Estimates, from a fitted model

For each compound: ML-estimated linear thermal expansion coefficient [10⁻⁶/K]; ML-estimated melting point [kelvin]
LaCr0.96Mg0.04O3: 9, 2696
AgSmS2: 13, 1502
YbY3S6: 9, 1874
Cr3PO6: 7.8, 1854
Ti0.89Nb0.11: 10, 1670
Te2SeO7: 18, 811
PbB2Si2O8: 9, 1347
PtSr2O3: 10, 2066
Ta4Mo0.3Cr0.7C4: 6.4, 2989
Ti4AlO0.3N2.7 (space group No. 194): 10, 2432
Ti5Te2Si: 12, 1960
CoNbSb: 10, 1763
V0.12Mo0.88: 5.9, 2579
scandium(III) selenide: 12, 1813
Fe0.2Ga0.8N0.87O0.1: 5.1, 1794
FeYb2K3F12: 17, 1141